Estimates from a network trained on simulations for known or invented materials (not calculations)

ML-r2SCAN meta-GGA run on triclinic Sr2As2O7 [P1] finished: estimated least direct gap with spin-orbit coupling = 4.3 eV